# Values estimated by a neural network for real and hypothetical materials (not simulated directly)

| Formula | Space group | Method | ε$_{1}$ at 633 nm |
|---|---|---|---|
| tetragonal Hf$_{4}$RhIn intermetallic | P4/mmm | ML-r2SCAN | 5 |
| tetragonal Ca$_{2}$Rh$_{4}$ZnSb$_{3}$ (calcium rhodium zinc antimonide) | P$\bar{4}$m2 | ML-r2SCAN | -4 |